Machine-learning estimates, not calculations

Calculations on interstitial K next to interstitial Li in low quartz (SiO2) with ML-HSE06 (remark: shallow levels aren't counted) yield a transition level below conduction band (+2/0) of 2.75 eV.